Estimates, from a fitted model

Take the ML-estimated forbidden gap of NiLiBO3 (No. 2) to be 4.4 eV.